crystal	symmetry	functional	r²SCAN bandgap including SOC [eV]
PbFrSbCl6	#2	ML-r²SCAN+SOC	2.98
Br2ClF3	#198	ML-r²SCAN+SOC	2.66
VSrF7	#12	ML-r²SCAN+SOC	2.75
AgP3O8	#12	ML-r²SCAN+SOC	3.47
CaBaTeSe	#65	ML-r²SCAN+SOC	1.70
AlSc7O12	#2	ML-r²SCAN+SOC	4.54
Nb2SiS10	#18	ML-r²SCAN+SOC	1.39
B13H9Se3O3	#143	ML-r²SCAN+SOC	3.42
Ce2Zr4SeS2N6	P-1	ML-r²SCAN+SOC	0.79
CsHO3	#156	ML-r²SCAN+SOC	3.43
TaRb2K2Cs3Te6	#121	ML-r²SCAN+SOC	1.53
yttrium vanadate (YVO4)	#88	ML-r²SCAN+SOC	3.11